At the ML-DFT (r2SCAN) level, Mg3Ti9NbVSn2 (I-4m2) shows a shear modulus G of 45.9 GPa.
At the ML-DFT (r2SCAN) level, BaTa3Ir3W2O19 (P2_1) shows a shear modulus G of 80 GPa.
At the ML-DFT (r2SCAN) level, Cu2CsO2 (R-3m) shows a shear modulus G of 12.2 GPa.
At the ML-r²SCAN+U level, In2Ni3Mo3O11 (Cmmm) shows a shear modulus G of 70 GPa.